Machine-learning estimates (not calculations):

Calculations on amorphous Ge51Fe49 oxide with ML-r2SCAN with HSE06's shift (remark: a learned potential made the glass; this method failed a lab check) yield a predicted Tauc gap of 4.20 eV.
With ML-r2SCAN with HSE06's shift, we obtain for amorphous phosphorus tungsten aluminum oxide (W/(P+W+Al) = 0.28, Al/(P+W+Al) = 0.1) (remark: a learned potential made the glass; this method failed a lab check) a predicted Tauc gap of 4.26 eV.
Calculations on amorphous aluminum germanium oxide (Al0.97Ge0.03O1.515) with ML-r2SCAN with HSE06's shift (remark: a learned potential made the glass; this method failed a lab check) yield a predicted Tauc gap of 5.26 eV.
Calculations on amorphous scandium hafnium lanthanum oxide (Hf/(Sc+Hf+La) = 0.25, La/(Sc+Hf+La) = 0.18) with ML-r2SCAN with HSE06's shift (remark: a learned potential made the glass; this method failed a lab check) yield a predicted Tauc gap of 5.41 eV.
Calculations on amorphous Ba59Ge41 oxide with ML-r2SCAN with HSE06's shift (remark: a learned potential made the glass; this method failed a lab check) yield a predicted Tauc gap of 4.60 eV.
Calculations on amorphous Si-doped TeO2 (22 cation % Si) with ML-r2SCAN with HSE06's shift (remark: a learned potential made the glass; this method failed a lab check) yield a predicted Tauc gap of 3.65 eV.
With ML-r2SCAN with HSE06's shift, we obtain for amorphous zirconium calcium aluminum oxide (Ca/(Zr+Ca+Al) = 0.34, Al/(Zr+Ca+Al) = 0.19) (remark: a learned potential made the glass; this method failed a lab check) a predicted Tauc gap of 5.37 eV.
Calculations on a-SiMgBON (25.6 at.% Si, 10.9 at.% Mg, 5.5 at.% B, 33.7 at.% O and 24.4 at.% N) with ML-r2SCAN with HSE06's shift (remark: a learned potential made the glass; this method failed a lab check) yield a predicted Tauc gap of 5.22 eV.
Calculations on a-HfLaON (30.6 at.% Hf, 7.2 at.% La, 43 at.% O and 19.3 at.% N) with ML-r2SCAN with HSE06's shift (remark: a learned potential made the glass; this method failed a lab check) yield a predicted Tauc gap of 3.60 eV.
With ML-r2SCAN with HSE06's shift, we obtain for amorphous Si59Sn32As9 oxide (remark: a learned potential made the glass; this method failed a lab check) a predicted Tauc gap of 4.13 eV.
With ML-r2SCAN with HSE06's shift, we obtain for amorphous Ge3Te50Se47 (remark: a learned potential made the glass; this method failed a lab check) a predicted Tauc gap of 0.74 eV.
Calculations on a-Ge-Se-As (30 at.% Se and 29 at.% As, balance Ge) with ML-r2SCAN with HSE06's shift (remark: a learned potential made the glass; this method failed a lab check) yield a predicted Tauc gap of 0.67 eV.
Calculations on a-Te-Sn-Sb (27 at.% Sn and 4 at.% Sb, balance Te) with ML-r2SCAN with HSE06's shift (remark: a learned potential made the glass; this method failed a lab check) yield a predicted Tauc gap of 0.30 eV.
With ML-r2SCAN with HSE06's shift, we obtain for amorphous zirconium niobium tantalum hafnium oxide (Nb/(Zr+Nb+Ta+Hf) = 0.22, Ta/(Zr+Nb+Ta+Hf) = 0.17, Hf/(Zr+Nb+Ta+Hf) = 0.12) (remark: a learned potential made the glass; this method failed a lab check) a predicted Tauc gap of 4.46 eV.
Calculations on a-AlHfSiON (27.8 at.% Al, 8.8 at.% Hf, 3.2 at.% Si, 49.4 at.% O and 10.8 at.% N) with ML-r2SCAN with HSE06's shift (remark: a learned potential made the glass; this method failed a lab check) yield a predicted Tauc gap of 4.80 eV.
Calculations on amorphous Mo81La19 oxide with ML-r2SCAN with HSE06's shift (remark: a learned potential made the glass; this method failed a lab check) yield a predicted Tauc gap of 4.10 eV.
Calculations on amorphous hafnium zirconium lanthanum oxide (Zr/(Hf+Zr+La) = 0.34, La/(Hf+Zr+La) = 0.28) with ML-r2SCAN with HSE06's shift (remark: a learned potential made the glass; this method failed a lab check) yield a predicted Tauc gap of 5.29 eV.
Calculations on amorphous Ti37Al27Si25Zr11 oxynitride with 19% N with ML-r2SCAN with HSE06's shift (remark: a learned potential made the glass; this method failed a lab check) yield a predicted Tauc gap of 3.72 eV.
Calculations on amorphous titanium lanthanum silicon oxide (La/(Ti+La+Si) = 0.17, Si/(Ti+La+Si) = 0.15) with ML-r2SCAN with HSE06's shift (remark: a learned potential made the glass; this method failed a lab check) yield a predicted Tauc gap of 4.23 eV.
Calculations on a-WCaON (23.2 at.% W, 10.9 at.% Ca, 36.2 at.% O and 29.6 at.% N) with ML-r2SCAN with HSE06's shift (remark: a learned potential made the glass; this method failed a lab check) yield a predicted Tauc gap of 3.32 eV.
With ML-r2SCAN with HSE06's shift, we obtain for amorphous aluminum lithium silicon oxide (Li/(Al+Li+Si) = 0.3, Si/(Al+Li+Si) = 0.14) (remark: a learned potential made the glass; this method failed a lab check) a predicted Tauc gap of 5.80 eV.
With ML-r2SCAN with HSE06's shift, we obtain for amorphous B53Al33Na14 oxide (remark: a learned potential made the glass; this method failed a lab check) a predicted Tauc gap of 6.89 eV.
Calculations on amorphous Hf63Al25Y12 oxide with ML-r2SCAN with HSE06's shift (remark: a learned potential made the glass; this method failed a lab check) yield a predicted Tauc gap of 5.61 eV.
Calculations on amorphous Sb67W17Sn16 oxide with ML-r2SCAN with HSE06's shift (remark: a learned potential made the glass; this method failed a lab check) yield a predicted Tauc gap of 3.39 eV.
Calculations on amorphous aluminum lanthanum zirconium oxide (La/(Al+La+Zr) = 0.41, Zr/(Al+La+Zr) = 0.05) with ML-r2SCAN with HSE06's shift (remark: a learned potential made the glass; this method failed a lab check) yield a predicted Tauc gap of 5.71 eV.
With ML-r2SCAN with HSE06's shift, we obtain for a-Te-Zr-La (21 at.% Zr and 17 at.% La, balance Te) (remark: a learned potential made the glass; this method failed a lab check) a predicted Tauc gap of 1.63 eV.
Calculations on amorphous Ta65Si19Lu16 oxide with ML-r2SCAN with HSE06's shift (remark: a learned potential made the glass; this method failed a lab check) yield a predicted Tauc gap of 4.86 eV.
With ML-r2SCAN with HSE06's shift, we obtain for a-Si-Ti-O (cation ratio Si:Ti = 53:47) (remark: a learned potential made the glass; this method failed a lab check) a predicted Tauc gap of 4.56 eV.
With ML-r2SCAN with HSE06's shift, we obtain for amorphous hafnium yttrium gallium oxide (Hf0.79Y0.13Ga0.08O1.895) (remark: a learned potential made the glass; this method failed a lab check) a predicted Tauc gap of 5.43 eV.
Calculations on amorphous Sc80La20 oxynitride with 17% N with ML-r2SCAN with HSE06's shift (remark: a learned potential made the glass; this method failed a lab check) yield a predicted Tauc gap of 3.75 eV.
Calculations on amorphous Ge13Te22S65 with ML-r2SCAN with HSE06's shift (remark: a learned potential made the glass; this method failed a lab check) yield a predicted Tauc gap of 1.38 eV.
Calculations on amorphous Si-doped TeO2 (15 cation % Si) with ML-r2SCAN with HSE06's shift (remark: a learned potential made the glass; this method failed a lab check) yield a predicted Tauc gap of 3.63 eV.